ML estimates for known or invented materials:

Calculations on C<sub>10</sub>H<sub>10</sub>N<sub>4</sub>S (space group P-1, #2) with ML-r2SCAN+rVV10 yield a hole effective mass m<sub>p</sub>* of 7.6 m_e.
Calculations on Na<sub>4</sub>PdV<sub>3</sub>O<sub>8</sub> (space group C2/m, #12) with ML-DFT-r2SCAN yield a hole effective mass m<sub>p</sub>* of 3.7 m_e.
Calculations on AgVP<sub>2</sub>Se<sub>6</sub> (space group P1, #1) with ML-DFT-r2SCAN yield a hole effective mass m<sub>p</sub>* of 2.01 m_e.
With ML-r2SCAN+rVV10, we obtain for Ba<sub>2</sub>NCl (space group P-3m1, #164) a hole effective mass m<sub>p</sub>* of 3.6 m_e.
Calculations on Tl2Mo4O13 (space group P63) with ML-r2SCAN+U yield a hole effective mass m<sub>p</sub>* of 3.3 m_e.
With ML-r2SCAN+rVV10, we obtain for C<sub>12</sub>H<sub>7</sub>ClFO<sub>3</sub> (space group P-1, #2) a hole effective mass m<sub>p</sub>* of 7.5 m_e.
Calculations on Na<sub>2</sub>LaFO<sub>6</sub> (space group Fm-3m, #225) with ML-DFT-r2SCAN yield a hole effective mass m<sub>p</sub>* of 3.4 m_e.
Calculations on ZnGaBiO4 (space group Pmmn) with ML-r2SCAN+U yield a hole effective mass m<sub>p</sub>* of 1.48 m_e.
With ML-DFT-r2SCAN, we obtain for Li<sub>8</sub>SbNb<sub>7</sub>O<sub>24</sub> (space group Cc, #9) a hole effective mass m<sub>p</sub>* of 5.6 m_e.
With ML-r2SCAN+rVV10, we obtain for K<sub>2</sub>Rb<sub>3</sub>TlCl<sub>6</sub> (space group C2/m, #12) a hole effective mass m<sub>p</sub>* of 6.2 m_e.
With ML-DFT-r2SCAN, we obtain for CoPt15Se16 (space group P21) a hole effective mass m<sub>p</sub>* of 1.46 m_e.
With ML-DFT-r2SCAN, we obtain for ZrSiBH<sub>2</sub>O<sub>6</sub> (space group P1, #1) a hole effective mass m<sub>p</sub>* of 5.7 m_e.
Calculations on K4LiTi5MoF24 (space group Cmmm) with ML-r2SCAN+U+rVV10 yield a hole effective mass m<sub>p</sub>* of 14.4 m_e.
Calculations on RbSnIBr<sub>2</sub> (space group P4mm, #99) with ML-r2SCAN+rVV10 yield a hole effective mass m<sub>p</sub>* of 0.154 m_e.
With ML-DFT-r2SCAN, we obtain for SrPdO(AsO<sub>4</sub>) (space group C2/c, #15) a hole effective mass m<sub>p</sub>* of 1.32 m_e.
With ML-r2SCAN+rVV10, we obtain for LiPH<sub>2</sub>Se<sub>2</sub> (space group C2/m, #12) a hole effective mass m<sub>p</sub>* of 1.06 m_e.